Estimates, from a fitted model

For each compound: ML-estimated CTE [10⁻⁶/K]; ML-estimated bulk modulus [gigapascals]; ML-estimated temperature of fusion [K]
Sr(HO)₂ | 14, 32, 1016
NaLaO₂ | 15, 78, 2023
Rb₂Tb₅As₂O₁₀F₃ | 13, 80, 1664
Tb₃Al₃AgGe₂ (P6̄2m, hexagonal) | 13, 80, 1627
YSnPbF₉ | 15, 54, 1017
V₀.₂Mo₀.₈ | 6.1, 240, 2506
OAs | 34, 16, 645
Nb₃.₁₈In₀.₈₂ | 8, 170, 1935
Au₀.₉Cs₀.₁ | 17, 100, 1242
In₆SiO₁₁ | 8, 170, 1886
SnCdH6 | 22, 19, 367
Fe₀.₇Os₀.₃ | 9, 250, 1926
PtZr0.85Te0.15F6.5 | 20, 19, 791
MgSi₄C₃N₁₀ | 4.8, 90, 1312
NbB₀.₇₉₆O₁.₁₉₄ | 7.1, 240, 2234
Cs₂Se₂ | 30, 14, 890
AlH₆I₀.₉Br₀.₁O₄ | 23, 22, 640
HfFe₂Mn | 10, 180, 1862
Fe₀.₆₆Pt₀.₃₄ | 10, 170, 1675
Ba2BiTa0.95Nb0.05O6 | 9, 120, 1919
Mg2SnGe0.95Si0.05P4 | 4.7, 68, 1201
La₂Tb₆CoTe₁₂S | 15, 56, 1569
CuBr₂Cl₄ | 32, 11, 293
Ba₃Ge₂H₄N₆ | 12, 58, 1213